SnAg3Mg2 (space group No. 10) / ML-DFT (r2SCAN) / ħω_p (intraband, unscreened): 6.0 eV
ZrTa5Mo6 (space group Immm) / ML-DFT (r2SCAN) / ħω_p (intraband, unscreened): 7.3 eV
GaPt12Ge3 (space group No. 123) / ML-DFT (r2SCAN) / ħω_p (intraband, unscreened): 2.3 eV
CdPt2La2 (space group No. 65) / ML-DFT (r2SCAN) / ħω_p (intraband, unscreened): 4.0 eV
AlZn2Ir2NiZr3 (space group No. 156) / ML-DFT (r2SCAN) / ħω_p (intraband, unscreened): 3.2 eV
Ir5Pt (space group No. 182) / ML-DFT (r2SCAN) / ħω_p (intraband, unscreened): 7.8 eV
Y5Ni4AuAl15 (space group I4mm) / ML-DFT (r2SCAN) / ħω_p (intraband, unscreened): 4.0 eV
Sc3Pt4 (space group I4/mmm) / ML-DFT (r2SCAN) / ħω_p (intraband, unscreened): 4.7 eV
Pb5InSr2 (space group No. 71) / ML-DFT (r2SCAN) / ħω_p (intraband, unscreened): 5.4 eV
Co5BeZn6 (space group Immm) / ML-DFT (r2SCAN) / ħω_p (intraband, unscreened): 3.9 eV
ordered Mg0.25Zn0.75 (space group No. 24) / ML-DFT (r2SCAN) / ħω_p (intraband, unscreened): 5.8 eV
Ra3SP (space group No. 62) / ML-r2SCAN+rVV10 / ħω_p (intraband, unscreened): 1.2 eV
GaCuPtCo (space group No. 216) / ML-DFT (r2SCAN) / ħω_p (intraband, unscreened): 5.2 eV
InNb2Ti3 (space group No. 123) / ML-DFT (r2SCAN) / ħω_p (intraband, unscreened): 3.3 eV
BiCu4Ga32Mg7 (space group No. 73) / ML-DFT (r2SCAN) / ħω_p (intraband, unscreened): 5.5 eV
NbLa6O12 (space group No. 148) / ML-DFT (r2SCAN) / ħω_p (intraband, unscreened): 0.9 eV